compound  theory  remark  hole barrier from the first layer into the second [eV]
Al0.5625Ga0.4375As0.1875Sb0.8125/In0.625Al0.375As0.8125P0.1875 heterostructure on a (001) GaAs0.3125Sb0.6875 substrate  ML-HSE06 with spin–orbit coupling  this method failed a lab check  0.61
Ge/AlxGa1−xAs (x = 0.6875) heterostructure on a (001) InP substrate  ML-HSE06 with spin–orbit coupling  this method failed a lab check  0.92
GaAs/Al0.4375Ga0.5625As0.4375P0.5Sb0.0625 heterostructure on a (001) AlAs0.9375P0.0625 substrate  ML-HSE06 with spin–orbit coupling  this method failed a lab check  0.31
GaAs1−xPx (x = 0.75)/Al0.5Ga0.5As0.6875P0.3125 heterostructure on a (001) Al0.75Ga0.25As substrate  ML-HSE06 with spin–orbit coupling  this method failed a lab check  0.19
In0.25Ga0.75As0.75Sb0.25/In0.625Al0.25Ga0.125As0.8125P0.1875 heterostructure on a (001) InAs substrate  ML-HSE06 with spin–orbit coupling  this method failed a lab check  0.42
In0.125Ga0.875As0.25Sb0.75/InxAl1−xAs (x = 0.875) heterostructure on a (110) InP substrate  ML-HSE06 with spin–orbit coupling  this method failed a lab check  0.64
Zn0.25Cd0.75S0.5Se0.5/CdxMg1−xS (x = 0.8125) heterostructure on a (001) GaAs substrate  ML-HSE06 with spin–orbit coupling  this method failed a lab check  0.55
AlxGa1−xAs (x = 0.5)/Si1−xGax (x = 0.78125) heterostructure on a (001) GaAs substrate  ML-HSE06 with spin–orbit coupling  this method failed a lab check  -0.58
GaN/Mg0.25Cd0.0625Zn0.6875O heterostructure on a (10−10) Cd0.125Zn0.875O substrate  ML-HSE06 with spin–orbit coupling  this method failed a lab check  0.25
InAs1−xPx (x = 0.375)/ZnTe heterostructure on a (001) ZnTe substrate  ML-HSE06 with spin–orbit coupling  this method failed a lab check  -0.01
InxGa1−xAs (x = 0.5)/Al0.5625Ga0.4375As0.75P0.25 heterostructure on a (001) InP substrate  ML-HSE06 with spin–orbit coupling  this method failed a lab check  0.19
InxGa1−xP (x = 0.3125)/Al0.375Ga0.625As0.9375P0.0625 heterostructure on a (001) GaAs substrate  ML-HSE06 with spin–orbit coupling  this method failed a lab check  -0.18
InxGa1−xAs (x = 0.1875)/ZnxMg1−xSe (x = 0.0625) heterostructure on a (001) In0.1875Al0.8125As substrate  ML-HSE06 with spin–orbit coupling  this method failed a lab check  1.74
In0.1875Al0.0625Ga0.75As/In0.5Al0.5As0.875P0.125 heterostructure on a (001) AlP substrate  ML-HSE06 with spin–orbit coupling  this method failed a lab check  0.23
GaAs/In0.625Al0.375P on InP(001)  ML-HSE06 with spin–orbit coupling  this method failed a lab check  0.68
Al0.5Ga0.5P0.6875Sb0.3125/In0.375Al0.625As on GaAs(110)  ML-HSE06 with spin–orbit coupling  this method failed a lab check  0.11
In0.9375Al0.0625As0.6875Sb0.3125/In0.3125Al0.6875As0.5625Sb0.4375 heterostructure on a (001) GaAs0.25Sb0.75 substrate  ML-HSE06 with spin–orbit coupling  this method failed a lab check  0.34
GaN/AlxIn1−xN (x = 0.9375) heterostructure on a (0001) In0.1875Al0.8125N substrate  ML-HSE06 with spin–orbit coupling  this method failed a lab check  0.55
Al0.3125Ga0.6875P0.6875Sb0.3125/In0.5Al0.5As0.375P0.625 heterostructure on a (110) In0.125Ga0.875P substrate  ML-HSE06 with spin–orbit coupling  this method failed a lab check  0.51
InAs/GaAs heterostructure on a (001) InAs0.875P0.125 substrate  ML-HSE06 with spin–orbit coupling  this method failed a lab check  -0.28
In0.0625Ga0.9375As0.9375P0.0625/InxAl1−xAs (x = 0.25) heterostructure on a (001) In0.0625Al0.9375As substrate  ML-HSE06 with spin–orbit coupling  this method failed a lab check  0.35
MgS1−xSex (x = 0.625)/Al0.25Ga0.75As0.3125Sb0.6875 heterostructure on a (001) InP substrate  ML-HSE06 with spin–orbit coupling  this method failed a lab check  -2.41
In0.125Al0.4375Ga0.4375As/HgxMg1−xS (x = 0.125) heterostructure on a (110) Ge substrate  ML-HSE06 with spin–orbit coupling  this method failed a lab check  2.02
GaN/InxGa1−xN (x = 0.1875) heterostructure on a (10−10) AlN substrate  ML-HSE06 with spin–orbit coupling  this method failed a lab check  -0.28